Properties predicted by machine learning:

cubic Ar (110) on an orthorhombic Ba₃P₄ (110) substrate
functional: ML-r²SCAN+rVV10 with HSE06 band edges
valence band offset of Ar with respect to Ba₃P₄: -7.20 eV

BaSiSbO6 (P312)
functional: ML-r²SCAN
remark: without LO-TO splitting
highest optical phonon frequency at Γ: 723 cm^-1